crystal; space group; method; remark; volume magnetization μ0M [T]
Ni3MoO10Te2; P2_12_12_1; ML-r²SCAN+U; -; 0.003
Al10P12Ir2Rh3O18; C2/c; ML-DFT (r2SCAN); -; 0.013
Pd2Ni3Tb6C13; P3_221; ML-r²SCAN+rVV10; 4f moments left out; 0.016
Nb3Cu2SbO8; P6_3mc; ML-r²SCAN+U; -; 0.009